Properties predicted by machine learning for materials that may not exist (not calculations)

With ML-r2SCAN with hybrid band edges, we obtain for the Ge–a-TiO₁.₄₅N₀.₃₆ interface (remark: a learned potential made the glass; this method failed a lab check) a conduction band offset (barrier for electrons) of 0.8 eV.
Calculations on the SiGe–a-BeO₀.₈₆N₀.₁ interface with ML-r2SCAN with hybrid band edges (remark: a learned potential made the glass; this method failed a lab check) yield a conduction band offset (barrier for electrons) of 3.4 eV.